Surrogate-model predictions

[ML-predicted HSE06] alpha-quartz SiO2 (P3221), Al on Si's site next to N on O's site: binding energy (attraction positive) for Al_Si(+1) + N_O(+1) → Al_Si–N_O(+2) = 2.66 eV
[ML-estimated HSE06] β-Ga2O3, vacant Ga site beside Mo replacing a Ga atom: binding energy (positive if they attract) (Mo_Ga(+2) + v_Ga(-2) → Mo_Ga–v_Ga(0)) = 2.97 eV
[surrogate HSE06] diamond cubic Si, substitutional Pt on the Si sublattice next to interstitial Ni: pair binding energy (Pt_Si(0) + Ni_i(0) → Pt_Si–Ni_i(0)) = 0.53 eV
[ML-predicted HSE06] 3C-SiC, Sr_C substitutional defect next to the O_C substitutional defect: binding energy of the neutral pair = 2.89 eV
[ML-predicted HSE06] rhombohedral LaAlO3 (R-3c), Ca on La's site next to N on O's site: binding energy of the pair in charge state -1 = 0.06 eV
[ML-predicted HSE06] 3C-GaP, nearest-neighbour configuration of Al at a site normally held by Ga and As on the P sublattice: neutral binding energy = -0.01 eV
[ML-estimated HSE06] bixbyite Y2O3, Mg_Y substitutional defect as a nearest neighbour of C substituting for O: energy lowering upon pairing, C_O(-2) + Mg_Y(-1) → C_O–Mg_Y(-3) = -0.64 eV
[estimated HSE06] zinc-blende GaAs, K at an interstitial site directly beside a single Se atom replacing As: association energy for Se_As(+1) + K_i(+1) + 2 e⁻ → Se_As–K_i(0) = -0.07 eV
[ML-estimated HSE06] Cu2O (Pn-3m), single Cl interstitial with As on the O sublattice as its nearest neighbour: complex binding energy for total charge 0 = 1.2 eV
[ML-estimated HSE06] InGaZnO4 (P2/m), Hf_In-Ta_Zn pair, an ordered alloy: binding energy of the +3 complex = -0.36 eV
[estimated HSE06] zinc-blende GaSb, P on Sb's site next to interstitial F: neutral complex dissociation energy = 0.2 eV
[ML-predicted HSE06] w-AlN, complex of an iron atom occupying an aluminum site and zirconium replacing an aluminum atom: binding energy (positive if they attract) (Fe_Al(-1) + Zr_Al(+1) → Fe_Al–Zr_Al(0)) = 0.89 eV